LiCa<sub>5</sub>Al<sub>7</sub>In<sub>2</sub> [P4/mmm] by ML-r2SCAN meta-GGA -> perceptual lightness L* 83
LaFe<sub>4</sub>CuNi [P-62m] by ML-r2SCAN meta-GGA -> perceptual lightness L* 80
Sc<sub>4</sub>AgIn<sub>2</sub>Ga [R-3m] by ML-r2SCAN meta-GGA -> perceptual lightness L* 77
Ba2Y5Mg3Ag12 [Im-3] by ML-r2SCAN meta-GGA -> perceptual lightness L* 81